Learned estimates of DFT results for possibly hypothetical materials (not first-principles results).

Task: estimate the ML-r²SCAN+rVV10 result for Al3Sc(111) on Ti5Si3(10−10) (Mn5Si3 type) (remark: this method failed a lab check).
Answer: Young's contact angle 27 deg

Task: estimate the ML-r²SCAN+rVV10 result for Al(001) on NiGe(111) (MnP structure) (remark: this method failed a lab check).
Answer: Young's contact angle 21 deg